Neural-network predictions for known or invented materials (not simulated directly):

ML-r²SCAN+rVV10 run on P63/mcm Ti5Si3(10-10) on I4/mmm MoSi2(001) (remark: this method failed a lab check) finished: work of separation per unit area = 4.3 J m⁻²
ML-r²SCAN+rVV10 run on antifluorite Ir₂P(111)/body-centered cubic W(111) stack (remark: this method failed a lab check) finished: work of separation per unit area = 5.0 J m⁻²
ML-r²SCAN+rVV10 run on rutile-type RuO₂(100)/orthorhombic perovskite BaTiO₃(100) stack, lattice match 2 (remark: this method failed a lab check) finished: work of separation per unit area = 1.4 J m⁻²
ML-r²SCAN+rVV10 run on orthorhombic GeAsSe(001)/body-centered cubic Ra(110) stack (remark: this method failed a lab check) finished: work of separation per unit area = 1.6 J m⁻²
ML-r²SCAN+rVV10 run on antifluorite Ir₂P(100)/trigonal HfSe₂(0001) stack (remark: this method failed a lab check) finished: work of separation per unit area = 1.6 J m⁻²
ML-r²SCAN+rVV10 run on B2 YbIn(111)/orthorhombic InS(101) stack (remark: this method failed a lab check) finished: work of separation per unit area = 1.8 J m⁻²
ML-r²SCAN+rVV10 run on zircon-type YVO₄(100)/cubic MgSe(100) stack (remark: this method failed a lab check) finished: work of separation per unit area = 0.7 J m⁻²
ML-r²SCAN+rVV10 run on rhombohedral Ga₂O₃(101̄1)/trigonal SrSb₂O₆(112̄0) stack (remark: this method failed a lab check) finished: work of separation per unit area = 1.8 J m⁻²
ML-r²SCAN+rVV10 run on Cmcm ScSi(010) on Fm-3m TiC(100) (remark: this method failed a lab check) finished: work of separation per unit area = 2.0 J m⁻²
ML-r²SCAN+rVV10 run on cubic LiBr(100)/cubic PtP₂(100) stack (remark: this method failed a lab check) finished: work of separation per unit area = 0.4 J m⁻²
ML-r²SCAN+rVV10 run on B1 NaH(100)/hexagonal Cr₂AlC(0001) stack (remark: this method failed a lab check) finished: work of separation per unit area = 1.6 J m⁻²
ML-r²SCAN+rVV10 run on t-HfO₂(100)/cubic AgCl(110) stack, lattice match 3 (remark: this method failed a lab check) finished: work of separation per unit area = 1.2 J m⁻²
ML-r²SCAN+rVV10 run on hexagonal MgTe(112̄0)/trigonal AgScSe₂(101̄2) stack (remark: this method failed a lab check) finished: work of separation per unit area = 0.6 J m⁻²
ML-r²SCAN+rVV10 run on monoclinic HfS₃(001)/cubic ThO₂(111) stack (remark: this method failed a lab check) finished: work of separation per unit area = 0.4 J m⁻²
ML-r²SCAN+rVV10 run on bcc Cr(100)/cubic ScNiSb(110) stack (remark: this method failed a lab check) finished: work of separation per unit area = 2.3 J m⁻²
ML-r²SCAN+rVV10 run on cubic HfRu(100)/rhombohedral RbDyO₂(101̄4) stack (remark: this method failed a lab check) finished: work of separation per unit area = 1.5 J m⁻²
ML-r²SCAN+rVV10 run on cubic ZnS(110)/hexagonal CaTa₄O₁₁(112̄0) stack (remark: this method failed a lab check) finished: work of separation per unit area = 0.8 J m⁻²
ML-r²SCAN+rVV10 run on hexagonal AuSn(101̄1)/cubic NaCl(100) stack (remark: this method failed a lab check) finished: work of separation per unit area = 0.3 J m⁻²
ML-r²SCAN+rVV10 run on cubic VH₂(111)/tetragonal Si₃Ge(110) [diamond structure (100)] stack (remark: this method failed a lab check) finished: work of separation per unit area = 1.7 J m⁻²
ML-r²SCAN+rVV10 run on rock-salt NbN(100)/orthorhombic Nb₂C(011) stack (remark: this method failed a lab check) finished: work of separation per unit area = 3.1 J m⁻²
ML-r²SCAN+rVV10 run on orthorhombic Sc₂Te₃(001)/tetragonal HgCdTe₂(100) [zincblende (110)] stack (remark: this method failed a lab check) finished: work of separation per unit area = 0.5 J m⁻²
ML-r²SCAN+rVV10 run on A15 W(100)/ε-GaSe(0001) stack (remark: this method failed a lab check) finished: work of separation per unit area = 1.2 J m⁻²
ML-r²SCAN+rVV10 run on tetragonal BaSe₃(100)/hexagonal Na₃P(0001) stack, lattice match 2 (remark: this method failed a lab check) finished: work of separation per unit area = 0.6 J m⁻²
ML-r²SCAN+rVV10 run on orthorhombic RuP₂(101)/orthorhombic Ca₂Si(001) stack (remark: this method failed a lab check) finished: work of separation per unit area = 2.1 J m⁻²